1. amorphous SiO2/HfO2 with an oxide layer of 50% B and 50% W: ML-r2SCAN (remark: a learned potential made the glass; this method failed a lab check; the HfO2 is largely crystalline) shift in threshold voltage -0.211 V
2. a-SiO2/a-HfO2 (oxide layer: 50% Be + 50% Mo): ML-r2SCAN (remark: a learned potential made the glass; this method failed a lab check; the HfO2 is largely crystalline) shift in threshold voltage -0.020 V
3. a-SiO2/a-HfO2 (oxide layer: 75% Ti + 25% Al): ML-r2SCAN (remark: a learned potential made the glass; this method failed a lab check; the HfO2 is largely crystalline) shift in threshold voltage 0.006 V
4. a-SiO2/a-HfO2 (oxide layer: 75% Cs + 25% Lu): ML-r2SCAN (remark: a learned potential made the glass; this method failed a lab check; the HfO2 is largely crystalline) shift in threshold voltage -1.739 V
5. amorphous SiO2/HfO2 with an oxide layer of 50% Nd and 50% Ge: ML-r2SCAN (remark: a learned potential made the glass; this method failed a lab check; the HfO2 is largely crystalline) shift in threshold voltage -0.319 V
6. a-SiO2/a-HfO2 (oxide layer: 75% Sc + 25% Ge): ML-r2SCAN (remark: a learned potential made the glass; this method failed a lab check; the HfO2 is largely crystalline) shift in threshold voltage -0.119 V
7. a-SiO2/a-HfO2 (oxide layer: 75% Y + 25% Al): ML-r2SCAN (remark: a learned potential made the glass; this method failed a lab check; the HfO2 is largely crystalline) shift in threshold voltage -0.288 V
8. a-SiO2/a-HfO2 (oxide layer: 75% P + 25% Al): ML-r2SCAN (remark: a learned potential made the glass; this method failed a lab check; the HfO2 is largely crystalline) shift in threshold voltage -0.281 V